Compound, Theory, Remark, Ec − EF at the interface [eV]
Zr3Si2 contact on diamond(111), ML-r2SCAN with HSE06 band edges, this method failed a lab check, 4.03
IrGe on ZnO(10-10), ML-r2SCAN with HSE06 band edges, this method failed a lab check, 0.01